ML-r²SCAN gives Ba$_{2}$Pd$_{3}$CuAl$_{4}$ (P$\bar{4}$m2) an absorptive part of the interband relative permittivity at 1.25 eV of 27.
ML-r²SCAN gives SrMgAg$_{2}$In (I$\bar{4}$m2) an absorptive part of the interband relative permittivity at 1.25 eV of 23.
ML-r²SCAN predicts that La$_{5}$Al$_{2}$Ga$_{3}$Pt$_{9}$ (P6$_{3}$/mmc) has an absorptive part of the interband relative permittivity at 1.25 eV of 27.
ML-r²SCAN predicts that Zn$_{4}$In$_{5}$Bi (Pmmm) has an absorptive part of the interband relative permittivity at 1.25 eV of 54.
ML-r²SCAN gives Hf3Ta10Nb4V5Si8 (F-43m) an absorptive part of the interband relative permittivity at 1.25 eV of 35.
ML-r²SCAN gives NbMg$_{2}$Pt$_{3}$ (P2$_{1}$/m) an absorptive part of the interband relative permittivity at 1.25 eV of 35.
ML-r²SCAN predicts that BRu$_{3}$ (Imm2) has an absorptive part of the interband relative permittivity at 1.25 eV of 55.
ML-r²SCAN gives Sr$_{2}$Pd$_{4}$Ga$_{3}$Si (P$\bar{4}$m2) an absorptive part of the interband relative permittivity at 1.25 eV of 28.
ML-r²SCAN predicts that cubic palladium diselenide has an absorptive part of the interband relative permittivity at 1.25 eV of 14.
ML-r²SCAN predicts that Y$_{2}$Mg$_{2}$Ga$_{9}$Ni$_{2}$B$_{9}$ (P4/mmm) has an absorptive part of the interband relative permittivity at 1.25 eV of 31.
ML-r²SCAN gives Ba$_{7}$Sb$_{3}$Ir$_{3}$O$_{11}$ (I4/mmm) an absorptive part of the interband relative permittivity at 1.25 eV of 2.5.
ML-r2SCAN+rVV10 gives CaLa$_{3}$As$_{4}$ (Pm$\bar{3}$m) an absorptive part of the interband relative permittivity at 1.25 eV of 5.7.
ML-r²SCAN gives HfTi$_{2}$AlSi (Pmmm) an absorptive part of the interband relative permittivity at 1.25 eV of 28.
ML-r²SCAN gives LaPd3Al2 (P6/mmm) an absorptive part of the interband relative permittivity at 1.25 eV of 21.
ML-r²SCAN predicts that Mn$_{12}$Sn$_{3}$Sb (Pmmm) has an absorptive part of the interband relative permittivity at 1.25 eV of 25.
ML-r²SCAN predicts that Ta3Mo4 (R-3) has an absorptive part of the interband relative permittivity at 1.25 eV of 32.
ML-r²SCAN predicts that Ba$_{3}$Ag$_{3}$Hf (R$\bar{3}$) has an absorptive part of the interband relative permittivity at 1.25 eV of 23.
ML-r²SCAN predicts that HfPt$_{3}$Al$_{2}$ (P4/mmm) has an absorptive part of the interband relative permittivity at 1.25 eV of 24.
ML-r²SCAN predicts that CrCu$_{5}$Co$_{2}$ (I4/mmm) has an absorptive part of the interband relative permittivity at 1.25 eV of 37.
ML-r2SCAN+rVV10 gives Sr4In6Ga8O3 (Fm-3m) an absorptive part of the interband relative permittivity at 1.25 eV of 26.
ML-r2SCAN+rVV10 gives BaCaZnAs$_{3}$ (P2$_{1}$/m) an absorptive part of the interband relative permittivity at 1.25 eV of 3.5.
ML-r²SCAN gives Hf$_{3}$B$_{4}$ (R$\bar{3}$c) an absorptive part of the interband relative permittivity at 1.25 eV of 17.
ML-r²SCAN predicts that PdRhGe$_{2}$ (Pmn2$_{1}$) has an absorptive part of the interband relative permittivity at 1.25 eV of 22.
ML-r²SCAN predicts that Si3BiN2 (I4/mmm) has an absorptive part of the interband relative permittivity at 1.25 eV of 5.3.